Estimates for ideal, clean interfaces

Calculations on LaPd3(100)/HfW2(110) with surrogate r2SCAN+rVV10 yield a work per unit area to separate the interface into two free surfaces of 4.69 J m-2. With surrogate r2SCAN+rVV10, we obtain for P63/mmc Ti(0001) on P6/mmm CoSn(0001) a work per unit area to separate the interface into two free surfaces of 5.12 J m-2.